Surrogate-model predictions

Q: What does ML-estimated r2SCAN+rVV10 give for hexagonal Mg(0001) covered by tetragonal Sn(110)?
A: The work of separation is 1.29 J/m².

Q: What does ML-estimated r2SCAN+rVV10 give for cubic LaH₂(111) covered by monoclinic TaSb₂(001)?
A: The work of separation is 2.11 J/m².

Q: What does ML-estimated r2SCAN+rVV10 give for orthorhombic RbO(001) covered by orthorhombic TiSi(110) (remark: this method failed a lab check: work of separation)?
A: The work of separation is 0.36 J/m².

Task: estimate the ML-estimated r2SCAN+rVV10 result for Cmcm Pd3S(001) on Fm-3m TiC(100).
Answer: work of separation 2.19 J/m²